Machine-learning estimates, not calculations

Within surrogate r²SCAN+rVV10, trigonal MgCl$_{2}$(0001) with a hexagonal K$_{3}$Sb(10-10) overlayer is found to have an ideal work of separation of 0.2 J/m2. Within surrogate r²SCAN+rVV10, cubic Nb$_{3}$Pt(100) with a C15 HfMo$_{2}$(100) overlayer is found to have an ideal work of separation of 6.1 J/m2. Within surrogate r²SCAN+rVV10, perovskite CaSnO$_{3}$(010) with a cubic ScS(100) overlayer (remark: this method failed a lab check: work of separation) is found to have an ideal work of separation of 2.4 J/m2. rock-salt NdTe(100) with a tetragonal WB(112) overlayer was studied in surrogate r²SCAN+rVV10, where its ideal work of separation equals 2.1 J/m2. Within surrogate r²SCAN+rVV10, δ-Ni$_{2}$Si(001) with an orthorhombic Pd$_{3}$Te$_{2}$(021) overlayer is found to have an ideal work of separation of 2.9 J/m2. Within surrogate r²SCAN+rVV10, Ga(010) on IrO2(110) (rutile structure) (remark: this method has passed no lab check, and failed one on pairs that react) is found to have an ideal work of separation of 2.6 J/m2. rhombohedral Ca$_{2}$PI(10-14) with a cubic CaO(100) overlayer was studied in surrogate r²SCAN+rVV10, where its ideal work of separation equals 0.5 J/m2. perovskite GdGaO$_{3}$(100) with a cubic YMg(110) overlayer was studied in surrogate r²SCAN+rVV10 (remark: this method failed a lab check: work of separation), where its ideal work of separation equals 2.5 J/m2. Within surrogate r²SCAN+rVV10, Im-3m Ta(111) on P6/mmm HfB2(10-11) is found to have an ideal work of separation of 4.1 J/m2. P6/mmm YCu5(10-10) on Fddd RuAl2(101) was studied in surrogate r²SCAN+rVV10 (remark: this method failed a lab check: work of separation), where its ideal work of separation equals 2.9 J/m2. monoclinic TaTe$_{2}$(20-1) with a tetragonal Nb$_{3}$Si$_{2}$(100) overlayer was studied in surrogate r²SCAN+rVV10, where its ideal work of separation equals 2 J/m2. bcc W(110) with a cubic TbHg(111) overlayer was studied in surrogate r²SCAN+rVV10, where its ideal work of separation equals 3.3 J/m2. an Al(001) coating on Al-terminated V$_{2}$AlC(0001) was studied in surrogate r²SCAN+rVV10 (remark: this method has passed no lab check, and failed one on pairs that react), where its ideal work of separation equals 2.3 J/m2. L12 NbIr$_{3}$(100) with a D0a TaNi$_{3}$(010) overlayer was studied in surrogate r²SCAN+rVV10, where its ideal work of separation equals 5.2 J/m2. Within surrogate r²SCAN+rVV10, Im-3m V(110) on Fm-3m Cs2SnCl6(110) (remark: this method failed a lab check: work of separation) is found to have an ideal work of separation of 1.5 J/m2. orthorhombic Zr$_{3}$AlN(001) with a hcp Lu(10-11) overlayer was studied in surrogate r²SCAN+rVV10, where its ideal work of separation equals 2.9 J/m2. Within surrogate r²SCAN+rVV10, fcc Ni(110) with a tetragonal CrO$_{2}$(110) overlayer is found to have an ideal work of separation of 1.8 J/m2. Within surrogate r²SCAN+rVV10, cubic SrS(100) with a B2 TbMg(100) overlayer (remark: this method failed a lab check: work of separation) is found to have an ideal work of separation of 1 J/m2. Within surrogate r²SCAN+rVV10, cubic LaPt$_{2}$(111) with a fcc Rh(111) overlayer is found to have an ideal work of separation of 4.1 J/m2. Within surrogate r²SCAN+rVV10, an Os(0001) coating on N-terminated ε-TaN-structured TaN(11−21) (remark: this method has passed no lab check, and failed one on pairs that react) is found to have an ideal work of separation of 3.2 J/m2. Within surrogate r²SCAN+rVV10, tetragonal TaMoN(001) with an α-V$_{3}$S(110) overlayer is found to have an ideal work of separation of 3.1 J/m2. rock-salt NaI(100) with a cubic InAs(100) overlayer was studied in surrogate r²SCAN+rVV10, where its ideal work of separation equals 0.4 J/m2. orthorhombic Cu$_{3}$Ge(100) with a hexagonal AuSn(0001) overlayer was studied in surrogate r²SCAN+rVV10, where its ideal work of separation equals 1.8 J/m2. rhombohedral MgPdF$_{6}$(0001) with a tetragonal Ta$_{2}$Si(112) overlayer was studied in surrogate r²SCAN+rVV10 (remark: this method failed a lab check: work of separation), where its ideal work of separation equals 5.5 J/m2. Within surrogate r²SCAN+rVV10, rhombohedral As(0001) with an orthorhombic Y$_{3}$Ge$_{5}$(010) overlayer is found to have an ideal work of separation of 0.7 J/m2. Within surrogate r²SCAN+rVV10, cubic GaAs(100) with a tetragonal ZnSiAs$_{2}$(110) overlayer is found to have an ideal work of separation of 1.2 J/m2. Within surrogate r²SCAN+rVV10, scheelite-type ZrGeO$_{4}$(001) with a cubic ZrN(100) overlayer (remark: this method failed a lab check: work of separation) is found to have an ideal work of separation of 2 J/m2. Zn(0001) on ZrC(001) (rock salt structure) was studied in surrogate r²SCAN+rVV10 (remark: this method has passed no lab check, and failed one on pairs that react), where its ideal work of separation equals 1.8 J/m2. Cmcm YGe3(010) on P-62m TaN(11-20) was studied in surrogate r²SCAN+rVV10, where its ideal work of separation equals 2.9 J/m2. Within surrogate r²SCAN+rVV10, cubic MgSe$_{2}$(110) with a bcc Mo(110) overlayer (remark: this method failed a lab check: work of separation) is found to have an ideal work of separation of 2.9 J/m2. cubic PbTe(100) with a hexagonal NbSe$_{2}$(0001) overlayer was studied in surrogate r²SCAN+rVV10 (remark: this method failed a lab check: work of separation), where its ideal work of separation equals 0.5 J/m2. TiO$_{2}$(110) (P4$_{2}$/mnm) with a rhombohedral RbLaO$_{2}$(10-14) overlayer was studied in surrogate r²SCAN+rVV10, where its ideal work of separation equals 1.3 J/m2.